Estimated by a model fitted to DFT

| Compound | Case | Functional | Remark | E(+2/+1) − E_VBM [eV] |
|---|---|---|---|---|
| argutite (GeO2) | Al_Ge-Ba_Ge pair | estimated HSE06 | shallow levels aren't counted | 0.04 |